A machine-learned model estimated all of the following values to approximate the stated functional; they are not calculations or measurements. Some random noise has been added.

In the case of an interface between Lu5Si3 and Si(001) containing an interstitial manganese atom (remark: an idealized interface), the segregation energy per dopant atom from surrogate r2SCAN meta-GGA is about -2.3 eV.
Q: What is the surrogate r2SCAN meta-GGA segregation energy (final minus initial energy as the dopant leaves the semiconductor interior for the best interface site) for gallium on a host lattice site at an interface site in the YRh2 (relaxed from COD 1537870)/Si(001) stack (remark: an idealized interface)? A: -1.3 eV.
Density functional theory with surrogate r2SCAN meta-GGA puts the interfacial dopant segregation energy for an interface between Y2In (relaxed from COD 1539401) and Si(111) containing substitutional antimony on the Si site (remark: an idealized interface) at about -0.7 eV.
In this work, the interfacial segregation energy (energy at the preferred interface site, taking the semiconductor interior as zero) for RhSi on Ge(110) with substitutional silicon at the interface (remark: an idealized interface) at the surrogate r2SCAN meta-GGA level is -0.6 eV.
We report the surrogate r2SCAN meta-GGA minimum segregation energy (interface minus semiconductor interior, at the most favourable site) for the fluorine interstitial at the interface of BaSi6 (relaxed from COD 8103027) on Si(001) (remark: an idealized interface) as -2.7 eV.
According to surrogate r2SCAN meta-GGA, the interfacial segregation energy (energy at the preferred interface site, taking the semiconductor interior as zero) for substitutional boron on the Si site at the plane of contact between Li and Si(111) (remark: an idealized interface) equals -0.8 eV.
Next is HfGe2 (C49) on Si(110) with nitrogen at a site normally held by Si at the interface (remark: an idealized interface), where surrogate r2SCAN meta-GGA puts the segregation energy (dopant energy at the best interface site minus that inside the semiconductor) at -2.51 eV.
For the minimum segregation energy (interface minus semiconductor interior, at the most favourable site) of antimony substituting for Si at the boundary between Si(001) and a film of a-Sc0.6La0.4O1.5 (remark: an idealized interface; a learned potential made the glass), surrogate r2SCAN meta-GGA yields -0.9 eV.
The solute segregation energy (energy with the dopant at its preferred interface site less that with it in the semiconductor) obtained with surrogate r2SCAN meta-GGA for aluminum substituting for Ge where VSi2 meets Ge(111) (remark: an idealized interface) is -0.6 eV.
Evaluating the best-site segregation energy for manganese at an interstitial site at the interface that Ge(110) forms with Ru2Si (remark: an idealized interface) with surrogate r2SCAN meta-GGA gives about -3.1 eV.
The surrogate r2SCAN meta-GGA result for the interface segregation energy (lowest-energy interface site minus semiconductor bulk site) of the sodium interstitial at the interface of Si(001) with an overlayer of YGa6 (relaxed from COD 1523759) (remark: an idealized interface) is -1.9 eV.
If surrogate r2SCAN meta-GGA is used for substitutional arsenic at the interface between a-Hf2La2O7 and Si(001) (remark: an idealized interface; a learned potential made the glass), the resulting bulk-to-interface transfer energy (dopant energy at the best interface site minus that in the semiconductor) is about -0.3 eV.
Turning to substitutional tin at the buried interface of PtIn2-covered Si(111) (remark: an idealized interface), the surrogate r2SCAN meta-GGA solute segregation energy (energy with the dopant at its preferred interface site less that with it in the semiconductor) amounts to about -0.76 eV.
The entry for fluorine at an interstitial site in the interfacial region of Re/Si(110) (remark: an idealized interface) records the surrogate r2SCAN meta-GGA segregation energy per atom (most stable interface position minus a position inside the semiconductor) as about -1.69 eV.
We report the surrogate r2SCAN meta-GGA segregation energy (dopant energy at the best interface site minus that inside the semiconductor) for one hafnium atom in an interstitial position at the interface that Si(111) forms with Sn (remark: an idealized interface) as -1.7 eV.
The segregation energy (dopant energy at the best interface site minus that inside the semiconductor) obtained with surrogate r2SCAN meta-GGA for nitrogen at an interstitial site located at the Si(110)/Hf5Ge3 (Mn5Si3 type) boundary (remark: an idealized interface) is -2.1 eV.
With the surrogate r2SCAN meta-GGA functional, the interface segregation energy for the N_i defect located at the Si(110)/Os boundary (remark: an idealized interface) works out to about -1.90 eV.
